| Formula | Theory | Remark | Barrier height Φ$_{Bn}$ [eV] |
|---|---|---|---|
| TiNi3 on GaAs(001) | ML-r²SCAN with HSE06 band edges | this method failed a lab check | 0.6 |